A fitted model's guesses for possibly hypothetical materials (not calculations):

junction between GaAsSb (Sb content 75%) and AlGaSb (Al content 93.75%), pseudomorphic on GaSb(001) by ML-HSE06 with spin–orbit coupling (remark: this method failed a lab check) => CBM of Al0.9375Ga0.0625Sb relative to GaAs0.25Sb0.75 0.73 eV
junction between InAsP (P content 18.75%) and ZnMgTe (Zn content 87.5%), pseudomorphic on InAs(110) by ML-HSE06 with spin–orbit coupling (remark: this method failed a lab check) => CBM of Zn0.875Mg0.125Te relative to InAs0.8125P0.1875 1.54 eV
junction between InGaAs (In content 87.5%) and InAlAs (In content 31.25%), pseudomorphic on In0.625Al0.375As(001) by ML-HSE06 with spin–orbit coupling (remark: this method failed a lab check) => CBM of In0.3125Al0.6875As relative to In0.875Ga0.125As 0.93 eV
junction between In0.0625Al0.9375As0.25Sb0.75 and InGaSb (In content 6.25%), pseudomorphic on In0.375Al0.625As(001) by ML-HSE06 with spin–orbit coupling (remark: this method failed a lab check) => CBM of In0.0625Ga0.9375Sb relative to In0.0625Al0.9375As0.25Sb0.75 0.02 eV